Estimates, from a fitted model

# ML-estimated melting point [K]; ML-estimated bulk modulus B [GPa]
Tm26Al9Ru8: 1363 81
TeCl2: 481 14.9
Ag9BiSe6: 996 53
Rb2.96Cs0.04LaBr6: 941 12.8
cubic Rb3CeF6 (Fm-3m): 1210 30.0
Eu2Si3Au8: 1220 99
Zr6CI12 (R-3): 1153 26.1
Cs2SrSnSe4: 1192 18.1
ZnMoSO6: 857 37.7
K3Bi2F9: 926 36.0
LiAl(CrO4)2: 1032 53
CdTeWO6: 1130 67
NaDy2I7: 888 13.8
PAu: 967 62
Li2Te2S7: 622 20.5
Y1.8Nb2.2O6.91: 2168 169
LaPbCu2: 1188 70
FeBr5: 372 9.8
P2Nb3S2: 1773 138
Cs2RuCl6: 750 11.8
trigonal Au2Se3 (P-3m1): 772 32.6
Na10Sn4Te21Pb12: 923 24.9
Zr2Mn: 1458 100
Cs2PtI5.64Br0.36: 763 13.6